Estimates for ideal, clean interfaces

At the surrogate r2SCAN+rVV10 level, a film of cubic ZrRh3(100) on tetragonal MnIr(112) shows a work of separation of 4.54 J/m².
According to surrogate r2SCAN+rVV10, a film of ilmenite-type CaSnO3(01-12) on hexagonal WSe2(0001) has a work of separation of 0.42 J/m².
According to surrogate r2SCAN+rVV10, a film of bcc Nb(100) on tetragonal PbClF(001) (remark: this method failed a lab check: work of separation) has a work of separation of 1.36 J/m².
According to surrogate r2SCAN+rVV10, a film of rhombohedral Bi(01-12) on cubic ZnSe(110) (remark: this method failed a lab check: work of separation) has a work of separation of 0.28 J/m².
According to surrogate r2SCAN+rVV10, a film of orthorhombic SrGa2Te4(010) on fluorite-type HgF2(111) has a work of separation of 1 J/m².
According to surrogate r2SCAN+rVV10, a film of monoclinic Nb2Se(001) on hexagonal Tm(0001) has a work of separation of 2.41 J/m².
At the surrogate r2SCAN+rVV10 level, a film of hexagonal Co(0001) on orthorhombic Hf3AlN(001) shows a work of separation of 3.96 J/m².
According to surrogate r2SCAN+rVV10, a film of cubic YPt3(100) on monoclinic HfSe3(001) (remark: this method failed a lab check: work of separation) has a work of separation of 1.5 J/m².
At the surrogate r2SCAN+rVV10 level, a film of tetragonal W2B(001) on tetragonal AlInP2(112) [zincblende (110)] (remark: this method failed a lab check: work of separation) shows a work of separation of 3.42 J/m².
According to surrogate r2SCAN+rVV10, Cmcm TiSi2(001) on Pm-3m PrHg(100) has a work of separation of 2.44 J/m².
According to surrogate r2SCAN+rVV10, Pm-3m CoAl(110) on P21/m HfS3(001) (remark: this method failed a lab check: work of separation) has a work of separation of 1.23 J/m².
At the surrogate r2SCAN+rVV10 level, a film of monoclinic CoGe(110) on hexagonal Mg(0001) shows a work of separation of 2.12 J/m².